These calculated values have been blurred a little, so none is exact

SiGe, diffusing B interstitials with charge -1, ordered zinc-blende | approximate HSE06 | kinetic barrier to long-range diffusion (in all three dimensions): 0.43 eV
HfO2, interstitially diffusing C with charge -2, polar orthorhombic | approximate r2SCAN | migration barrier (along [0 0 1]): 0.67 eV
Si3N4 (space group P63/m), Pt interstitial in the 0 charge state, β-phase | approximate r2SCAN | long-range migration barrier (along [0 0 1]): 0.33 eV
rhombohedral LiTaO3, Al_int in the +3 charge state | approximate r2SCAN | rate-limiting migration barrier (within the (0 0 1) plane): 2.41 eV